Machine-learning estimates, not calculations

Crystal, Method, Remark, Work of separation W_sep [J m-2]
Fm-3m Rh(110) on Pnma Ir2Si(010), ML-r²SCAN+rVV10, -, 4.62
Pm-3m VRh3(110) on Fm-3m NbN(100), ML-r²SCAN+rVV10, -, 3
cubic KMgF3(110) with an orthorhombic Ag2SO4(011) overlayer, ML-r²SCAN+rVV10, -, 0.86
P42/mnm IrO2(101) on P63/mmc Ti(10-11), ML-r²SCAN+rVV10, -, 6.87
cubic KBr(100) with a Fe2P-type Pd2Si(0001) overlayer, ML-r²SCAN+rVV10, this method failed a lab check: work of separation, 0.48
Fm-3m TaC(100) on P4/mbm Hf3Si2(100), ML-r²SCAN+rVV10, -, 2.85
trigonal SnS2(0001) with a TiSi2(001) [Fddd] overlayer, ML-r²SCAN+rVV10, this method failed a lab check: work of separation, 1.81
Pm-3m TbMg(110) on P6/mmm CoSn(20-21), ML-r²SCAN+rVV10, -, 2.35